Surrogate-model predictions

formula	space group	system	theory	remark	result
wurtzite AlN	P63mc	Hf on Al's site next to La on Al's site	ML-predicted HSE06	shallow levels aren't counted	distance of the 0/-1 level below the conduction band 0.38 eV
wurtzite ZnO	P63mc	nearest-neighbor pair of a Mn interstitial and a F_i interstitial	ML-estimated HSE06	shallow levels aren't counted	ε(+3/+2) measured down from the conduction band edge 2.09 eV